Estimated by a model fitted to DFT

* P6/mmm TiB2(10-12) on I-42m Cu2ZnSiTe4(110): ML-estimated r2SCAN+rVV10 (remark: this method failed a lab check: work of separation) work of separation 2.2 J/m²
* ζ-Fe2N-type W$_{2}$C(101) on orthorhombic TlF$_{3}$(010): ML-estimated r2SCAN+rVV10 (remark: this method failed a lab check: work of separation) work of separation 4.6 J/m²
* monoclinic Cu$_{6}$Sn$_{5}$(100) on cubic Ta$_{3}$Al$_{2}$C(110): ML-estimated r2SCAN+rVV10 work of separation 3 J/m²
* orthorhombic CrB(010) on face-centered cubic Al(111): ML-estimated r2SCAN+rVV10 work of separation 4.3 J/m²
* 1T-PtTe$_{2}$(0001) on D03 LaMg$_{3}$(111): ML-estimated r2SCAN+rVV10 work of separation 1.5 J/m²
* orthorhombic Y$_{3}$TaO$_{7}$(100) on orthorhombic Ag$_{2}$O$_{3}$(010): ML-estimated r2SCAN+rVV10 work of separation 1.8 J/m²
* cubic MgAl$_{2}$O$_{4}$(110) on cubic TiNiSn(110): ML-estimated r2SCAN+rVV10 work of separation 2.1 J/m²
* P63/mmc Ti(10-11) on I41/amd Mo2N(001): ML-estimated r2SCAN+rVV10 work of separation 4.7 J/m²
* PbO(001) (litharge type)–Ce(111) interface: ML-estimated r2SCAN+rVV10 (remark: this method failed a lab check: a work of adhesion's change between two substrates) work of separation 0.7 J/m²
* hexagonal Hf(0001) on hexagonal LaSeF(10$\bar{1}$2): ML-estimated r2SCAN+rVV10 (remark: this method failed a lab check: work of separation) work of separation 1.9 J/m²
* NiSi$_{2}$(110) (fluorite type)–TiAl(101) interface: ML-estimated r2SCAN+rVV10 (remark: this method has passed no lab check, and failed one on pairs that react) work of separation 3.1 J/m²
* BN(0001) (layered boron nitride structure)–Pb(001) interface: ML-estimated r2SCAN+rVV10 (remark: this method failed its lab check) work of separation 0.3 J/m²
* tetragonal Ta$_{2}$B(001) on tetragonal SrHBr(001): ML-estimated r2SCAN+rVV10 (remark: this method failed a lab check: work of separation) work of separation 0.6 J/m²
* R-3 La4Ti3O12(01-12) on P42/mnm MgSb2O6(001): ML-estimated r2SCAN+rVV10 work of separation 1.8 J/m²
* orthorhombic InS(010) on cubic GeTe(110): ML-estimated r2SCAN+rVV10 work of separation 0.3 J/m²
* tetragonal Nb$_{4}$N$_{5}$(100) on tetragonal Hf$_{2}$Ge(101): ML-estimated r2SCAN+rVV10 work of separation 3 J/m²